Crystal; Space group; Case; Functional; Remark; Result
β-AlGaO3/β-Al1.5Ga0.5O3 heterostructure on a (010) β-Al0.5Ga1.5O3 substrate; -; -; an ML model of a dielectric-dependent hybrid + spin-orbit coupling; this method failed a lab check; barrier height for holes going from β-AlGaO3 to β-Al1.5Ga0.5O3 0.13 eV
NbVMo2B4(100) slab; Amm2; -; ML-r²SCAN; -; vacuum work function 4.04 eV
Mo6Fe3NiTe2; P21; -; ML-r²SCAN; -; predicted E_gap 0.00 eV
Y3Au2/6H-SiC (0001) Schottky contact; -; -; ML-r²SCAN; -; γ_int 1.29 J/m²
HfSnSe3; R-3; Hf interstitial (Hf_i), optimal growth conditions for forming the defect; ML-r²SCAN with HSE06 band edges; further charges may be stable; formation energy with the Fermi level at midgap 2.11 eV
Li2SiO3 (100) covered by NiAl (110); -; -; ML-r²SCAN+rVV10 with HSE06 band edges; -; φBn 3.24 eV
Zr2C(10-11) slab; P-3m1; -; ML-r²SCAN+rVV10; -; γ_surf 2.10 J/m²
O(4-3-11) slab; R-3; -; ML-r²SCAN+D4; -; γ_surf 0.49 J/m²
SrNb2O4; Pmm2; -; ML-HSE06; -; high-frequency dielectric constant ε∞ 7.77
amorphous selenium-sulfur (65 at.% Se and 35 at.% S); -; -; ML-r²SCAN with HSE06's shift; "a learned potential made the glass; this method failed a lab check"; predicted E_Tauc 1.73 eV
In0.9375Ga0.0625As/In0.75Al0.25As heterostructure on a (110) GaAs substrate; -; -; ML-HSE06 + spin-orbit coupling; this method failed a lab check; barrier height for electrons going from In0.9375Ga0.0625As to In0.75Al0.25As 0.33 eV
In0.4375Ga0.5625As0.9375Sb0.0625/Hg0.4375Mg0.5625S0.1875Se0.8125 on InP(001); -; -; ML-HSE06 + spin-orbit coupling; this method failed a lab check; barrier height for electrons going from In0.4375Ga0.5625As0.9375Sb0.0625 to Hg0.4375Mg0.5625S0.1875Se0.8125 0.06 eV
Zn5TeSe4(110) slab; I-4; -; ML-r²SCAN+rVV10; -; ionization potential (IP) 5.88 eV
Sc8Co2Ru; Pmmn; -; ML-r²SCAN, quasi-harmonic to first order; -; direction-averaged linear expansion coefficient αL(300 K) computed with the r2SCAN functional 9.9 10⁻⁶/K
Co2B6IrRu7(001) slab; Cm; -; ML-r²SCAN; -; γ_surf 2.47 J/m²
body-centered tetragonal In (110) on top of hexagonal BaAgSb (10-10); -; -; ML-r²SCAN+rVV10 with HSE06 band edges; this method failed a lab check; φBn 0.51 eV